These calculated values have been blurred a little, so none is exact.

The approximate DFT-r2SCAN functional places the lowest energy found relative to the nearest pair (charge +1, 5.45 Å apart) for N on P's site next to S on P's site in zinc-blende GaP (F-43m) at about -0.15 eV.
Turning to F on O's site next to Sc on Hf's site in HfO2 (Pca21), the approximate DFT-r2SCAN lowest energy found relative to the nearest pair (charge 0, 3.26 Å apart) amounts to about 0.26 eV.
Modelling the chlorine–nitrogen complex (Cl_C–N_C) in 4H-SiC (remark: Cl_C–N_C(+4) may not be converged) with approximate DFT-r2SCAN, one finds that the lowest energy found relative to the nearest pair (charge +4, 4.35 Å apart) is about -0.26 eV.
With approximate DFT-r2SCAN, the lowest energy found relative to the nearest pair (charge -2, 4.34 Å apart) for the beryllium–nitrogen complex (Be_Ga–N_O) in monoclinic Ga2O3 is about -0.66 eV.
